Q: What does ML-r2SCAN give for a crystalline Hf3Pd/amorphous HfO2 stack (remark: a learned potential made the glass; this method failed a lab check)?
A: The Φm,eff is 3.54 eV.

Q: What does ML-r2SCAN give for the (10-1) surface of Zr2CoAu (P21/m)?
A: The electron work function is 3.83 eV.

Task: estimate the ML-r²SCAN with HSE06 band edges result for Ti on Pd's site in Si4Pd3Pt3Se16 (P21) (remark: further charges may be stable).
Answer: trap level Et − Ev (0/−) 1.31 eV

Q: What does ML-r2SCAN give for Ca/Ba site exchange in rhombohedral Ba6CaZr(BO3)6 (R-3, no. 148) (charge: 0)?
A: The close anti-site pair energy is 0.50 eV.

Q: What does ML-r2SCAN give for tetragonal Sc2AuPd (P4/mmm, no. 123)?
A: The formation energy is -0.88 eV atom⁻¹.

Task: estimate the ML model of a dielectric-dependent hybrid with spin–orbit coupling result for the interface of β-(In0.25Ga0.75)2O3 with β-Ga2O3, pseudomorphic on β-AlIn0.25Ga0.75O3(−201) (remark: this method failed a lab check).
Answer: valence band discontinuity ΔEv (positive if higher in the first layer) 0.34 eV

Task: estimate the ML-r2SCAN result for rhombohedral Ca4Ag2ZnIn (R3m, no. 160).
Answer: free-carrier plasma frequency 3.86 eV

Q: What does ML-r2SCAN give for As-Te-Ge-Sb glass (19 at.% Te, 16 at.% Ge and 2 at.% Sb, balance As) (remark: a learned potential made the glass)?
A: The static dielectric constant is 19.2.

Q: What does ML-r2SCAN give for a monoclinic LaTa3O9(001) slab (P2_1/m, no. 11) (from the bulk band edges)?
A: The valence band maximum below the vacuum level is 6.53 eV.

Task: estimate the ML-r2SCAN result for a rhombohedral AuSb2Te4(0001) slab (R-3m, no. 166).
Answer: CH3 adsorption energy (r2SCAN) 1.25 eV

Task: estimate the ML-HSE06 result for Al2TeO6 (P42/mnm).
Answer: estimated bandgap 4.36 eV

Q: What does ML-r²SCAN+rVV10 give for Te-Ge-Se glass (33 at.% Ge and 14 at.% Se, balance Te) (remark: a learned potential made the glass)?
A: The Young's modulus is 21.0 GPa.

Task: estimate the ML-r²SCAN+rVV10 result for S-Se-In-Ag glass (26 at.% Se, 24 at.% In and 17 at.% Ag, balance S) (remark: a learned potential made the glass).
Answer: ΔE_form -0.41 eV atom⁻¹

Task: estimate the ML-r2SCAN result for HoSe (Fm-3m) (remark: without LO-TO splitting).
Answer: top zone-centre optical mode 181 cm^-1

Task: estimate the ML-r²SCAN on a learned potential's paths result for diffusion of interstitial Cu in hexagonal Cu (P6_3/mmc, no. 194) (path: the easiest).
Answer: activation energy for migration 0.04 eV

Q: What does ML-r²SCAN+D4 give for a triclinic ZnNb2F12(01-1) slab (P-1, no. 2)?
A: The valence band maximum below the vacuum level is 10.27 eV.

Q: What does ML-r2SCAN give for triclinic Li3Ag6Te3Pd8 (P1, no. 1)?
A: The estimated bandgap is 0.00 eV.

Task: estimate the ML-PBEsol result for tetragonal CsRu2P2 (I4/mmm, no. 139).
Answer: room-temperature resistivity 23.5 micro-ohm cm

Task: estimate the ML-r²SCAN+rVV10 result for a monoclinic SiH4(100) slab (C2/c, no. 15).
Answer: E_surf 0.06 J m⁻²

Task: estimate the ML-r²SCAN+U+rVV10 result for a monoclinic P4O3S6(001) slab (P2_1/m, no. 11).
Answer: E_surf 0.13 J m⁻²

Task: estimate the ML-r²SCAN+rVV10 result for Nb33.2Ca2.5O21.9N42.4 glass (remark: a learned potential made the glass).
Answer: material density 4.98 g cm⁻³

Q: What does ML-r2SCAN give for a neutral O vacancy in MgIn2GeO6 (C2) (O-rich)?
A: The formation energy is 4.19 eV.

Q: What does an ML model of a dielectric-dependent hybrid with spin–orbit coupling give for Y0.5Bi0.5LuO3/SrSnO3 on KNbO3(001) (remark: this method failed a lab check)?
A: The valence band discontinuity ΔEv (positive if higher in the first layer) is 1.90 eV.

Q: What does ML-r2SCAN give for the (211) surface of Yb2Mn2Sn (P4/mbm)?
A: The electron work function is 3.45 eV.